Surrogate-model predictions

formula, method, remark, work of separation [J/m²]
P6/mmm YCo5(10-10) deposited on I41md NbP(101), estimated r²SCAN+rVV10, -, 3.9
I-4 Ni3P(110) deposited on P42/mnm IrO2(100), estimated r²SCAN+rVV10, -, 2.26
R-3m PdCoO2(0001) on Pnma K2SO4(100), estimated r²SCAN+rVV10, this method failed a lab check: work of separation, 0.54
Pm-3m LaMg(110) deposited on Im-3m Ta(100), estimated r²SCAN+rVV10, -, 2.79
Pm-3m ZrRu(110) deposited on P4/mmm MnPd(101), estimated r²SCAN+rVV10, -, 3.62
R-3m As(0001) deposited on Im-3m Na(111), estimated r²SCAN+rVV10, -, 0.78
Pm-3m TbMg(110) on Pm-3m HfRu(110), estimated r²SCAN+rVV10, -, 2.97
Fm-3m Au(111) deposited on P63/mmc MnAs(10-10), estimated r²SCAN+rVV10, -, 1.49
Fm-3m NdS(100) deposited on Fm-3m Cs2SnCl6(110), estimated r²SCAN+rVV10, this method failed a lab check: work of separation, 0.77
F-43m ZnTe(111)B on Fm-3m BaF2(111), estimated r²SCAN+rVV10, -, 0.34
Cmmm Ta5B6(010) deposited on Pm-3m Sc3InN(100), estimated r²SCAN+rVV10, -, 4.24
interface between Hf(0001) and NiSi2(110), estimated r²SCAN+rVV10, "this method has passed no lab check, and failed one on pairs that react", 4.04
P6/mmm CoSn(10-10) deposited on Pbam Ru5Si3(010), estimated r²SCAN+rVV10, -, 4.41
Pmn21 WTe2(001) deposited on I4/mcm KN3(100), estimated r²SCAN+rVV10, this method failed a lab check: work of separation, 0.23
R-3m RbDyO2(10-11) deposited on Fm-3m NaBr(100), estimated r²SCAN+rVV10, -, 0.26
P6/mmm TaB2(0001) deposited on I4/mmm NbGa3(001), estimated r²SCAN+rVV10, -, 4.92
interface between CoAl(110) and α-silicon nitride-type Si3N4(0001), estimated r²SCAN+rVV10, this method failed its lab check, 2.35
P-62m Pd2Si(0001) deposited on P-3m1 SiTe2(0001), estimated r²SCAN+rVV10, -, 1.47
Pnma YAlO3(001) deposited on Fm-3m K2Pt(110), estimated r²SCAN+rVV10, -, 0.9
I-4 InPS4(100) deposited on P42/mnm CoF2(101), estimated r²SCAN+rVV10, -, 0.45
R-3c GaF3(10-14) deposited on F-43m SiGe(110), estimated r²SCAN+rVV10, -, 1.33
P-3m1 Ag2F(01-11) on Pnma SrZnO2(100), estimated r²SCAN+rVV10, this method failed a lab check: work of separation, 0.85
P21/m Ir4Si5(001) deposited on Pm-3m YbIn(100), estimated r²SCAN+rVV10, -, 2.73
interface between NiAl(110) and YB-terminated YB2(11−21), estimated r²SCAN+rVV10, "this method has passed no lab check, and failed one on pairs that react", 2.84